NiSe (nickel(II) selenide) in P-6m2, (10-10) surface plane | ML-r2SCAN | surface energy σ: 0.53 J/m²
Tb5As4Te in Immm, (010) surface plane | ML-r²SCAN+rVV10 | surface energy σ: 0.83 J/m²
Cu2ZnMo2O8 in P21/c, (010) surface plane | ML-r2SCAN | surface energy σ: 0.32 J/m²
La2NI3 in P-1, (001) surface plane | ML-r2SCAN | surface energy σ: 0.04 J/m²